Task: estimate the ML-DFT (r2SCAN) result for Zn<sub>4</sub>Sb<sub>2</sub>P (space group Fd-3m, No. 227).
Answer: ε′(633 nm) 9.6

Task: estimate the ML-DFT (r2SCAN) result for Zn<sub>4</sub>Cu<sub>2</sub>Sr (space group I4/mmm, No. 139).
Answer: ε′(633 nm) -3.6